Estimates for ideal, clean interfaces

We ran ML-estimated r2SCAN+rVV10 on a tungsten (110) coating on Ru-terminated caesium chloride-structured ruthenium monosilicide (111) (remark: this method has passed no lab check, and failed one on pairs that react) and found that its ideal work of separation (W_sep) is 4.63 J m-2. We ran ML-estimated r2SCAN+rVV10 on the fcc aluminum (110)/cubic sodium chloride (100) interface (remark: this method failed a lab check: work of separation) and found that its separation work is 0.25 J m-2. We ran ML-estimated r2SCAN+rVV10 on the fcc cobalt (100)/rhombohedral La₄Ti₃O₁₂ (101̄4) interface (remark: this method failed a lab check: work of separation) and found that its separation work is 1.09 J m-2. We ran ML-estimated r2SCAN+rVV10 on the cubic YPd₃ (110)/β-BaCu₄S₃ (011) interface (remark: this method failed a lab check: work of separation) and found that its separation work is 1.88 J m-2. We ran ML-estimated r2SCAN+rVV10 on the monoclinic tantalum diantimonide (101̄)/orthorhombic niobium monoboride (001) interface and found that its separation work is 1.9 J m-2. We ran ML-estimated r2SCAN+rVV10 on the hcp osmium (101̄0)/orthorhombic barium titanate (100) interface (remark: this method failed a lab check: work of separation) and found that its separation work is 2.67 J m-2. We ran ML-estimated r2SCAN+rVV10 on the hexagonal molybdenum mononitride (101̄0)/body-centered tetragonal indium (101) interface and found that its separation work is 1.53 J m-2. We ran ML-estimated r2SCAN+rVV10 on the orthorhombic Ir₂Si (010)/hexagonal Hf₅Ge₃ (101̄0) interface and found that its separation work is 5.36 J m-2. We ran ML-estimated r2SCAN+rVV10 on P3121 GeO2(10-11) on Pnma GeSe(100) and found that its separation work is 1 J m-2. We ran ML-estimated r2SCAN+rVV10 on the tetragonal titanium hydride (112)/C15 PrMg₂ (100) interface and found that its separation work is 1.8 J m-2. When Pm-3m ScAl3(100) on Pm-3m YPt3(111) is calculated with ML-estimated r2SCAN+rVV10, the separation work is 3.68 J m-2. When P63/mmc C(0001) on P63/mmc Li3P(10-10) is calculated with ML-estimated r2SCAN+rVV10 (remark: this method failed a lab check: work of separation), the separation work is 0.27 J m-2.